Calculated results with some random noise added

| formula | symmetry | system | theory | migration barrier for 3D diffusion [eV] |
|---|---|---|---|---|
| AlAs | F-43m | N migration by the interstitial mechanism, zinc-blende, charge -1 | approximate DFT-r2SCAN | 1.21 |